Estimated by a model fitted to DFT

formula, theory, work of separation [J/m²]
Sr(10-11) (P6_3/mmc)/Ni5Ge3(110) (C2), ML-predicted r2SCAN+rVV10, 2.1
AlP(110) (F-43m)/CaNb2O6(010) (Pbcn), ML-predicted r2SCAN+rVV10, 1.4